Learned estimates of DFT results for known or invented materials.

Formula & Symmetry & Functional & Estimated band gap [eV] \\
\hline
Mn2AsO6 & P42/mnm & ML-hybrid DFT (HSE06) & 0.2 \\
barium metaborate & Pnma & ML-G0W0 with spin-orbit coupling & 7.9 \\
Cs6Cu6BrF23 & I4mm & ML-hybrid DFT (HSE06) & 2.7 \\
KRa2SrAsOTe & Imm2 & ML-GW (G0W0 from r2SCAN) & 2.1 \\